Please note that all values here are machine-learned estimates of the indicated method's results, not actual calculations or measurements. Some random noise has been added.

The E_bind (neutral pair from neutral constituents, energy cost of separating the pair) that ML-estimated HSE06 assigns to F on S's site next to Sb on S's site in 2H-MoS2 (P63/mmc) is 1.2 eV.
According to ML-estimated HSE06, the binding energy (positive if they attract) (between neutral defects) for the Nb–Sn complex (Nb_{Ga}–Sn_{Ga}) in beta-gallium(III) oxide (C2/m) equals 0.10 eV.
ML-estimated HSE06 | a Bi_O-Nb_Ti pair in rutile (TiO2) | pair binding energy (neutral pair from neutral constituents, positive if bound) | about 1.07 eV
The table lists the ML-estimated HSE06 complex binding energy (positive means attraction) for neutral defects for the F-Al pair (F$_\text{C}$–Al$_\text{i}$) in 4H-carborundum (P6$_3$mc) as 2.4 eV.
We consider Zn on B's site next to interstitial C in cubic BAs (F-43m), for which the ML-estimated HSE06 complex binding energy (positive = bound) for neutral defects is 0.77 eV.
